Surrogate-model predictions

InGaZnO4 (space group P2/m), 1NN complex of Co at an interstitial site with the As_Ga substitutional defect, an ordered alloy by ML-estimated HSE06 (remark: shallow levels aren't counted) → distance of the +3/+1 level below the conduction band 0.78 eV
alpha-quartz GeO2 (space group P3121), complex of a single K interstitial and the Li_i defect at nearest-neighbour separation by estimated HSE06 → E_B (neutral) 2.59 eV
monoclinic HfO2 (space group P21/c), nearest-neighbor pair of a Be interstitial and a Cu atom occupying a Hf site by surrogate HSE06 → binding energy, neutral complex from neutral partners 7.95 eV
wurtzite GaN, gallium atom occupying a nitrogen site paired with a vacant nitrogen site by ML-predicted HSE06 (remark: shallow levels aren't counted) → ε(+5/+3) referenced to the valence band edge 0.22 eV
zinc-blende GaAs (space group F-43m), F interstitial paired with a F_i interstitial by estimated HSE06 → binding energy associated with F_i(-1) + F_i(-1) → F_i–F_i(-2) -0.1 eV
zinc-blende GaP, complex of one H atom in an interstitial position and an interstitial Cr atom at nearest-neighbour separation by ML-HSE06 → binding energy of the complex formed via Cr_i(0) + H_i(-1) → Cr_i–H_i(-1) 0.82 eV
rhombohedral LaAlO3 (space group R-3c), S on O's site next to interstitial Ni by ML-HSE06 (remark: shallow levels aren't counted) → transition level for +8/+6 relative to the VBM 0.25 eV
diamond (C), Be on the C sublattice and Ti substituting for C on neighbouring sites by surrogate HSE06 → binding energy of the pair in charge state 0 4.03 eV
CuAu-I ordered InGaAs2, Ag substituting for Ga and the La_In substitutional defect on neighbouring sites, an ordered alloy by ML-predicted HSE06 (remark: shallow levels aren't counted) → ε(0/-1) referenced to the valence band edge 0.17 eV
C-type Y2O3, S on O's site next to Ti on Y's site by estimated HSE06 → binding energy when E_F lies at mid-gap 0.84 eV
Ga2O3, +3 state of W on interstitial sites, β-phase by ML-r2SCAN → migration barrier 1.43 eV
SiC (space group P63mc), Fe substituting Si and migrating via a Si vacancy carrying total charge +2, 4H by estimated r2SCAN → energy barrier for diffusion (excluding formation) 5.54 eV
rock-salt MgO, nearest-neighbour configuration of one N atom in place of a host O atom and Li on the Mg sublattice by ML-predicted HSE06 → energy gain upon Li_Mg(0) + N_O(+3) → Li_Mg–N_O(+3) 2.63 eV
alpha-quartz SiO2 (space group P3221), nearest-neighbor pair of a K_i interstitial and a potassium atom at an interstitial site by ML-estimated HSE06 (remark: shallow levels aren't counted) → ε(+2/0) above the valence band maximum 5.05 eV
bixbyite In2O3, Be at an In site paired with an In_i interstitial by ML-predicted HSE06 → binding energy with the Fermi level at mid-gap 3.28 eV
monoclinic ZrO2 (space group P21/c), Mg_Zr-Y_Zr complex by estimated HSE06 (remark: shallow levels aren't counted) → transition level above valence band (-1/-3) 1.7 eV
β-Si3N4, Ga on N's site next to Li on Si's site by surrogate HSE06 → binding energy (positive if they attract) (Ga_N(+2) + Li_Si(0) → Ga_N–Li_Si(+2)) 6.36 eV
α-Al2O3, Be on Al's site next to Cl on O's site by ML-estimated HSE06 → binding energy at E_F = mid-gap 1.54 eV
BeO (space group P63mc), chromium migration by the interstitial mechanism, wurtzite, charge +3 by estimated r2SCAN → migration barrier 2.06 eV
SnO (space group P4/nmm), mobile interstitial Ge, q = +4, tetragonal by ML-estimated r2SCAN → hopping barrier for long-range diffusion 1.25 eV
hexagonal La2O3 (space group P-3m1), Ga_La-V_O complex by ML-HSE06 → binding energy, neutral complex from neutral partners 0.74 eV
rutile SnO2 (space group P42/mnm), nearest-neighbor pair of an extra, interstitial K atom and Ag at a Sn site by estimated HSE06 (remark: shallow levels aren't counted) → E(-1/-2) − E_VBM 1.47 eV
Ru, P_Ru with a neighbouring V_Ru, hcp by estimated r2SCAN → kinetic barrier to long-range diffusion 1.69 eV
HfSiO4 (space group I41/amd), Pd_int carrying total charge +4, zircon-type by surrogate HSE06 → kinetic barrier to long-range diffusion 1.47 eV
diamond cubic Si, extra Cu atom between lattice sites immediately neighbouring an extra Fe atom between lattice sites by ML-estimated HSE06 → binding energy at E_F = mid-gap 0.15 eV
cubic Sc2O3, Li substituting for Sc immediately neighbouring N on the O sublattice by ML-estimated HSE06 (remark: shallow levels aren't counted) → CBM-referenced depth of ε(-1/-2) 2.87 eV
Nb, Re_Nb + V_Nb complex, bcc by surrogate r2SCAN → rate-limiting migration barrier 1.7 eV
zinc-blende GaSb (space group F-43m), extra Co atom between lattice sites immediately neighbouring substitutional Si on the Ga site by ML-HSE06 → defect-pair binding energy for Si_Ga(+1) + Co_i(+1) → Si_Ga–Co_i(+2) -0.26 eV
zinc-blende SiGe (space group F-43m), complex of arsenic on the silicon site and zinc replacing a germanium atom, an ordered alloy by surrogate HSE06 → fixed-charge binding energy (q = -1) 1.03 eV
Hf0.5Zr0.5O2 in hafnia's polar orthorhombic form, with Hf and Zr in alternate (001) planes, Be on Hf's site next to interstitial Cu by estimated HSE06 (remark: shallow levels aren't counted) → transition level above valence band (0/-1) 3.06 eV
wurtzite ZnO, C_O-Sc_Zn complex by ML-estimated HSE06 (remark: shallow levels aren't counted) → ε(+3/+2) above the valence band maximum 0.28 eV
diamond-cubic Ge (space group Fd-3m), nearest-neighbour pair of Mg occupying one Ge site and C on the Ge sublattice by ML-HSE06 → binding energy (attraction positive) for C_Ge(0) + Mg_Ge(-2) → C_Ge–Mg_Ge(-2) 0.76 eV